Approximate values: calculated results with some random noise added.

Here the electron barrier for Ru2Si on Si(001), with segregated H (remark: this method failed its lab check) is given by approximate r²SCAN with HSE06 band edges as 0.30 eV.
Entry for the Hf$_{0.7}$Ca$_{0.3}$O$_{1.7}$/GaN insulator-semiconductor interface (remark: a learned potential made the glass; this method failed a lab check: barrier for electrons): approximate r²SCAN with hybrid band edges electron barrier = about 2.86 eV.
What does approximate r²SCAN+rVV10 with HSE06 band edges give for the electron barrier of Zn(0001) bonded to Li$_{2}$SiO$_{3}$(100)? about 2.85 eV.
If you need the electron barrier for a Nb$_{3}$Ga contact to 3C-SiC(110) (remark: this method failed its lab check), approximate r²SCAN with HSE06 band edges gives about 0.3 eV.
The electron barrier that approximate r²SCAN+rVV10 with HSE06 band edges assigns to Ru(0001) bonded to baddeleyite-type ZrO$_{2}$(111) is about 1.67 eV.
If approximate r²SCAN with hybrid band edges is used for the Si$_{0.7}$P$_{0.3}$O$_{2.15}$/GaN insulator-semiconductor interface (remark: a learned potential made the glass; this method failed a lab check: barrier for electrons), the resulting electron barrier is about 4.7 eV.
What does approximate r²SCAN with HSE06 band edges give for the electron barrier of a GdB$_{2}$ contact to c-BN(001) (remark: this method failed its lab check; 4f levels left out)? about 2.95 eV.
Within the approximate r²SCAN with HSE06 band edges approximation, the electron barrier for a TaRh$_{3}$ contact to InP(110) (remark: this method failed its lab check) takes the value about 0.28 eV.
Checked the approximate r²SCAN+rVV10 with HSE06 band edges electron barrier for trigonal SrMg$_{2}$Bi$_{2}$(0001) with a tetragonal FeNi(101) overlayer (remark: this method failed a lab check: a barrier's change between two metals on one substrate) and got 0.47 eV.
Within approximate r²SCAN+rVV10 with HSE06 band edges, the electron barrier for tetragonal ZrO$_{2}$(001) with a tetragonal Pt$_{2}$Si(101) overlayer (remark: this method failed a lab check: a barrier's change between two metals on one substrate) comes to 1.65 eV.
System: MnSi on BAs(001) (remark: this method failed a lab check: a barrier's change between two contacts on one III–V crystal; this method failed a lab check: a barrier's change between two nitrides or other such compounds on Si or Ge); functional: approximate r²SCAN with HSE06 band edges; electron barrier: 0.58 eV.
For SiO$_{2}$(100) (I$\bar{4}$2d) with a monoclinic Cu$_{6}$Sn$_{5}$(100) overlayer (remark: this method failed a lab check: a barrier's change between two metals on one substrate), we find the approximate r²SCAN+rVV10 with HSE06 band edges electron barrier to be about 3.59 eV.
The electron barrier for cubic BaO(100) with a cubic HfN(100) overlayer (remark: this method failed a lab check: a barrier's change between two metals on one substrate), according to approximate r²SCAN+rVV10 with HSE06 band edges, is -0.14 eV.
Approximate r²SCAN+rVV10 with HSE06 band edges predicts the electron barrier for TiO$_{2}$(112) (I4$_{1}$/amd) with a cubic LaMg(100) overlayer (remark: this method failed a lab check: a barrier's change between two metals on one substrate) to be about 0.26 eV.
For a TaCo$_{2}$Ga contact to 4H-SiC(0001) (remark: this method failed its lab check), the approximate r²SCAN with HSE06 band edges electron barrier is 1.23 eV.
Evaluating the electron barrier for hexagonal CdSe(11$\bar{2}$0) with a cubic PdCu$_{3}$(100) overlayer (remark: this method failed a lab check: a barrier's change between two metals on one substrate) with approximate r²SCAN+rVV10 with HSE06 band edges gives about -0.4 eV.
Note on a VPt$_{3}$ contact to GaN(000$\bar{1}$) (remark: this method failed its lab check): electron barrier with approximate r²SCAN with HSE06 band edges is about 2.8 eV.
